ML estimates for materials that may not exist (not simulated directly):

* YCu2Bi2 [P4/nmm]: ML-r2SCAN+rVV10 imaginary relative permittivity (2nk) at 633 nm 27
* NbMo2Al [Cmmm]: ML-r²SCAN imaginary relative permittivity (2nk) at 633 nm 29
* LaZn2Ge2 [I4/mmm]: ML-r²SCAN imaginary relative permittivity (2nk) at 633 nm 22
* ordered BaIn1.5Al2.5 [P-4m2]: ML-r²SCAN imaginary relative permittivity (2nk) at 633 nm 31
* Nb2Mg3Rh3 [Pmmm]: ML-r²SCAN imaginary relative permittivity (2nk) at 633 nm 27
* Cu4SnAs3 [Imm2]: ML-r²SCAN imaginary relative permittivity (2nk) at 633 nm 17
* Li2ThTa21N29 [P3m1]: ML-r²SCAN imaginary relative permittivity (2nk) at 633 nm 13
* Al5Zn2 [Pnnm]: ML-r²SCAN imaginary relative permittivity (2nk) at 633 nm 35
* Y6AuSe3S2 [C2/m]: ML-r2SCAN+rVV10 imaginary relative permittivity (2nk) at 633 nm 9
* GeMo6Ru [P42/nbc]: ML-r²SCAN imaginary relative permittivity (2nk) at 633 nm 37
* LaNi2InSn [P21/m]: ML-r²SCAN imaginary relative permittivity (2nk) at 633 nm 14
* Zr12TaPd3 [P4/mmm]: ML-r²SCAN imaginary relative permittivity (2nk) at 633 nm 23
* ZnMo5Ir2Pt [Cmce]: ML-r²SCAN imaginary relative permittivity (2nk) at 633 nm 36
* Ca2PdIn8 [P4/mmm]: ML-r²SCAN imaginary relative permittivity (2nk) at 633 nm 22
* HfZr4N6 [Cmcm]: ML-r²SCAN imaginary relative permittivity (2nk) at 633 nm 3
* CeNbAg [Cmcm]: ML-r²SCAN imaginary relative permittivity (2nk) at 633 nm 23
* Sc4Mo12N21 [Cm]: ML-r²SCAN imaginary relative permittivity (2nk) at 633 nm 12
* Sr2MgRh4Sn3 [P-4m2]: ML-r²SCAN imaginary relative permittivity (2nk) at 633 nm 16
* SrPtRhZn [R3m]: ML-r²SCAN imaginary relative permittivity (2nk) at 633 nm 14
* YHf6Ti3In2N3 [Pm-3m]: ML-r²SCAN imaginary relative permittivity (2nk) at 633 nm 18
* ZnCu4In4 [I4/mmm]: ML-r²SCAN imaginary relative permittivity (2nk) at 633 nm 23
* Zr4CoZn3 [P4/mmm]: ML-r²SCAN imaginary relative permittivity (2nk) at 633 nm 23
* TaVC [I-42d]: ML-r²SCAN imaginary relative permittivity (2nk) at 633 nm 24
* SbAuPd2 [P4/mmm]: ML-r²SCAN imaginary relative permittivity (2nk) at 633 nm 22